# Machine-learning estimates for materials that may not exist (not first-principles results)

crystal; symmetry; method; ν of the strongest IR band [cm-1]
InAl₂BS₆; P3₁; ML-r2SCAN meta-GGA; 614
Na₂IrH₂F₈; C2/m; ML-r2SCAN meta-GGA; 2737
Ba₅CaSn₆Te₃S₉; Cm; ML-r2SCAN+rVV10 and r2SCAN; 157
BaSr₂RhO₄Cl; I4/mcm; ML-r2SCAN meta-GGA; 599
Hg₂CoRuO₆; C2/m; ML-r2SCAN+U and HSE06; 521
ZnCrAuF₁₀; Cm; ML-r2SCAN+U+rVV10 and HSE06; 557
Cd2P6O17; P21/c; ML-r2SCAN meta-GGA; 1042
TaIrSn; F-43m; ML-r2SCAN meta-GGA; 187
Cs₂LiFe(CO)₆; Fm-3m; ML-r2SCAN and HSE06; 1944
Dy₂S₂Te; I4/mmm; ML-r2SCAN meta-GGA; 235
KC2N7Se6; P-1; ML-r2SCAN meta-GGA; 1720
CaCrF₆; P-1; ML-r2SCAN+U and HSE06; 546
silicon monosulfide; P-6m2; ML-r2SCAN+rVV10 and r2SCAN; 429
LiMnH₄P₄O₁₄; P-1; ML-r2SCAN+U and HSE06; 2928
HgCdS2; Pmn21; ML-r2SCAN+rVV10 and r2SCAN; 208
Na₄ZnTeO₆; P-1; ML-r2SCAN+U and HSE06; 443
K₅Pr₄Ti₄O₁₆F; I-4; ML-r2SCAN meta-GGA; 404
Li₃Re₂Si₆Ir₃O₂₅; P4mm; ML-r2SCAN and HSE06; 907
Zn₃As₂S₂; C222; ML-r2SCAN+rVV10 and r2SCAN; 260
Cs3Cu6SO12; P-4; ML-r2SCAN+rVV10 and r2SCAN; 928
OsMoSeS₃; P3m1; ML-r2SCAN+rVV10 and r2SCAN; 326
Cs₄SnF₆; R-3c; ML-r2SCAN meta-GGA; 221
Ba₃Nb₃N₇; P4/nmm; ML-r2SCAN meta-GGA; 353
MgCsSbTe4; I-4; ML-r2SCAN+rVV10 and r2SCAN; 230
Tl₃InF₆; R-3c; ML-r2SCAN meta-GGA; 367
EuAgSnS₄; Ama2; ML-PBEsol+U; 279
Ag2MgGeTe4; I-4; ML-r2SCAN and HSE06; 249
CuGa₃P₂Se₂; P-4m2; ML-r2SCAN meta-GGA; 331
SrCuSbOI2; P21/m; ML-r2SCAN meta-GGA; 483
Se3Al3TaGe2O14; P321; ML-r2SCAN meta-GGA; 673
Rb₃As₅O₁₄; P31m; ML-r2SCAN meta-GGA; 657
BeO2; Ibam; ML-r2SCAN+rVV10 and r2SCAN; 818